Output of a DFT surrogate for real and hypothetical materials.

orthorhombic Th<sub>3</sub>V<sub>8</sub>H<sub>4</sub>OsO<sub>5</sub> (space group Pmmn) by ML-r²SCAN, quasi-harmonic to first order => average linear CTE at 300 K (r2SCAN) 7.7 ppm/°C
RaGa4O7 (space group P63/m) by ML-r2SCAN => mean linear CTE at 300 K 6.4 ppm/°C
orthorhombic Sr<sub>9</sub>Ca<sub>3</sub>SiO<sub>14</sub> (space group Cmmm) by ML-r2SCAN => mean linear CTE at 300 K 12.3 ppm/°C
orthorhombic Mn<sub>3</sub>AlB<sub>4</sub> (space group Pmmm) by ML-r²SCAN, quasi-harmonic to first order => average linear CTE at 300 K (r2SCAN) 9.4 ppm/°C
Ga4CO4 (space group Cmc21) by ML-r2SCAN => mean linear CTE at 300 K 3.1 ppm/°C
PbCdGeO5 (space group C2/c) by ML-r2SCAN => mean linear CTE at 300 K 5.7 ppm/°C
B20-type manganese monogermanide by ML-r2SCAN => mean linear CTE at 300 K 27.0 ppm/°C
tetragonal GaTaO<sub>4</sub> (gallium tantalate) (space group I4<sub>1</sub>md) by ML-r²SCAN, quasi-harmonic to first order => average linear CTE at 300 K (r2SCAN) 5.2 ppm/°C
tetragonal BaZrP<sub>2</sub> (space group P4/nmm) by ML-r2SCAN => mean linear CTE at 300 K 9.4 ppm/°C
monoclinic Ti<sub>4</sub>Nb<sub>2</sub>Bi (space group C2) by ML-r²SCAN, quasi-harmonic to first order => average linear CTE at 300 K (r2SCAN) 9.1 ppm/°C
cubic ScZrCrGa (space group F-43m) by ML-r²SCAN, quasi-harmonic to first order => average linear CTE at 300 K (r2SCAN) 11.9 ppm/°C
hexagonal P<sub>3</sub>Cd<sub>2</sub>Zn (space group P6<sub>3</sub>/mmc) by ML-r²SCAN, quasi-harmonic to first order => average linear CTE at 300 K (r2SCAN) 11.5 ppm/°C
rhombohedral KGaO<sub>2</sub> (potassium metagallate) (space group R-3m) by ML-r2SCAN => mean linear CTE at 300 K 14.0 ppm/°C
SrZn2Te3 (space group Cmc21) by ML-r²SCAN, quasi-harmonic to first order => average linear CTE at 300 K (r2SCAN) 10.2 ppm/°C
monoclinic MgCu<sub>2</sub>SiSnGeP<sub>6</sub> (space group Cm) by ML-r2SCAN => mean linear CTE at 300 K 6.4 ppm/°C
triclinic MgAl<sub>2</sub>Ge<sub>2</sub>O<sub>8</sub> (space group P-1) by ML-r²SCAN, quasi-harmonic to first order => average linear CTE at 300 K (r2SCAN) 3.3 ppm/°C
monoclinic BaSn<sub>6</sub>O<sub>13</sub> (space group C2/c) by ML-r2SCAN => mean linear CTE at 300 K 4.7 ppm/°C
NiCu15 (space group Pm-3m) by ML-r2SCAN => mean linear CTE at 300 K 14.2 ppm/°C
tetragonal PtTiO<sub>4</sub> (space group I4<sub>1</sub>md) by ML-r²SCAN, quasi-harmonic to first order => average linear CTE at 300 K (r2SCAN) 3.9 ppm/°C
monoclinic ZnAlSbTe (space group Cc) by ML-r2SCAN => mean linear CTE at 300 K 7.3 ppm/°C
tetragonal Fe<sub>3</sub>Si<sub>4</sub>Ni<sub>2</sub>Sn<sub>6</sub>Ge (space group P4/mbm) by ML-r²SCAN, quasi-harmonic to first order => average linear CTE at 300 K (r2SCAN) 14.1 ppm/°C
MgSb2N4 (space group P-6) by ML-r²SCAN, quasi-harmonic to first order => average linear CTE at 300 K (r2SCAN) 4.2 ppm/°C
Zn2Ga2Fe3Ru3Pt5 (space group P4/mmm) by ML-r2SCAN => mean linear CTE at 300 K 10.1 ppm/°C
Nd2SiSe5 (space group P21/c) by ML-r2SCAN => mean linear CTE at 300 K 12.7 ppm/°C
Mn2CoO3 (space group Pmmm) by ML-r²SCAN+U => mean linear CTE at 300 K 9.7 ppm/°C
rhombohedral CaSi<sub>2</sub> (calcium disilicide) (space group R-3m) by ML-r2SCAN => mean linear CTE at 300 K 9.2 ppm/°C
tetragonal Y<sub>2</sub>PS (space group I-4) by ML-r²SCAN, quasi-harmonic to first order => average linear CTE at 300 K (r2SCAN) 10.4 ppm/°C
ScNb2Ba (space group Imma) by ML-r²SCAN, quasi-harmonic to first order => average linear CTE at 300 K (r2SCAN) 11.4 ppm/°C
tantalum copper boride (Ta4CuB) (space group P3m1, trigonal) by ML-r²SCAN, quasi-harmonic to first order => average linear CTE at 300 K (r2SCAN) 6.4 ppm/°C
orthorhombic Y<sub>3</sub>Co<sub>2</sub>Ga<sub>9</sub> (space group Immm) by ML-r²SCAN, quasi-harmonic to first order => average linear CTE at 300 K (r2SCAN) 14.0 ppm/°C
monoclinic Hf<sub>2</sub>Si<sub>2</sub>O<sub>7</sub> (space group P2<sub>1</sub>) by ML-r²SCAN, quasi-harmonic to first order => average linear CTE at 300 K (r2SCAN) 2.8 ppm/°C
ErP5O14 (space group C2/c) by ML-r²SCAN, quasi-harmonic to first order => average linear CTE at 300 K (r2SCAN) 6.6 ppm/°C